Rough figures, taken from calculations and perturbed at random

HfO$_{2}$ (Pca2$_{1}$, No. 29), Ti$_\text{Hf}$-N$_\text{O}$ complex by approximate HSE (remark: some electrons of N_O–Ti_Hf(-6) may be the host's own; N_O–Ti_Hf(-6) may not be converged) -> pairing energy (isolated defects minus complex) for N$_\text{O}^{1-}$ + Ti$_\text{Hf}^{2-}$ + 3 e⁻ -> (N$_\text{O}$-Ti$_\text{Hf}$)$^{6-}$ -0.43 eV
4H-SiC, C$_\text{i}$-Si$_\text{C}$ complex by approximate HSE (remark: Si_C–C_i(+2) has rearranged away from the named sites) -> (2+/0) defect level above the top of the valence band 2.1 eV
monoclinic ZrO$_{2}$, Y$_\text{Zr}$-N$_\text{O}$ complex by approximate HSE -> (4+/3+) defect level above the top of the valence band 1.35 eV
alpha-Al2O3 (R-3c), La on Al's site next to Si on Al's site by approximate HSE (remark: some electrons of La_Al–Si_Al(-3) may be the host's own; some electrons of Si_Al(-3) may be the host's own) -> pairing energy (isolated defects minus complex) for La$_\text{Al}^{0}$ + Si$_\text{Al}^{3-}$ -> (La$_\text{Al}$-Si$_\text{Al}$)$^{3-}$ 0.9 eV
alpha-quartz SiO$_{2}$, Hf$_\text{Si}$-F$_\text{O}$ complex by approximate HSE -> pairing energy (isolated defects minus complex) for Fermi level at the valence band maximum 1.02 eV
wurtzite GaN (P63mc), B on Ga's site next to Sc on Ga's site by approximate HSE -> (1+/0) defect level above the top of the valence band -0.02 eV